README: all listed values are machine-learned estimates of what the stated method would give and should not be cited as calculations or measurements. Some random noise has been added.

The complex binding energy for neutral pair from neutral constituents (energy cost of separating the pair) obtained with ML-HSE06 for the (Na<sub>i</sub> + Ga<sub>Si</sub>) complex in Si is 1.8 eV.
At the ML-HSE06 level, the binding energy (positive if they attract) (between neutral defects) for a H interstitial neighboring a B interstitial in zinc-blende Si$_{0.5}$Ge$_{0.5}$ (compositionally ordered alloy) is 2.7 eV.
Method: ML-HSE06; property: binding energy (energy released when two neutral defects form a neutral pair); structure: 1L WS2 containing arsenic substituting for W and the P_W substitutional defect as nearest neighbours; value: 1.0 eV.
For the trapping energy (energy released when the neutral cluster binds one more neutral interstitial) for a single oxygen interstitial bound to the S4V complex in Si-I, the ML-HSE06 value is 1.4 eV.
The ML-HSE06 result for the Eb (positive if bound) for neutral pair from neutral constituents of C in an interstitial position complexed with Sb substituting for O in wurtzite BeO (P6₃mc, No. 186) is 2.1 eV.
If you need the Eb for neutral defects (positive if bound) for the (Cr_Si + Sn_Si) complex in Si (silicon), ML-HSE06 gives about 0.3 eV.
Here the interfacial work of separation (both surfaces relaxed, impurity retained by the one that binds it more strongly) for the CuAu(101)/MoB(112) (α-MoB type) boundary decorated with chlorine at 0.33 monolayer coverage (remark: this method has passed no lab check, and failed one on pairs that react) is given by ML-r²SCAN+rVV10 as 0.52 J m-2.
For an overlayer of Cd(0001) on B-ended Ta2B(001) (CuAl2 type) with boron at 11.0 atoms per nm² at the buried interface (remark: not checked against measurements), we find the ML-r²SCAN relaxed work of separation to be 1.27 J m-2.
For reference, the ML-r²SCAN+rVV10 relaxed interfacial work of separation for a film of Pt(001) on TeO2(101) (paratellurite type) with carbon impurities at 5.4e14 cm⁻² at the interface (remark: this method failed a lab check: a work of adhesion's change between two substrates) is 1.3 J m-2.
With exchange and correlation described by ML-HSE06, the association energy (neutral pair from neutral constituents, > 0 is attractive) for Br at the O position adjacent to H at the O position in α-quartz germanium dioxide (P3_121) is 2.18 eV.
What does ML-r²SCAN give for the dopant segregation energy (best interface site relative to the semiconductor interior, negative if the interface is preferred) of bismuth occupying one Si site at the interface that Si(001) forms with amorphous Al2O3 (remark: an idealized interface; a learned potential made the glass)? about -0.4 eV.
Checked the ML-r²SCAN relaxed work of separation (cost per unit area of detaching the film, with the impurity on the more favourable face) for B-ended MgB2(0001) (aluminium diboride type) covered first with 12.3 atoms of chlorine per square nanometre and then with Mg(0001) (remark: not checked against measurements) and got 2.4 J m-2.
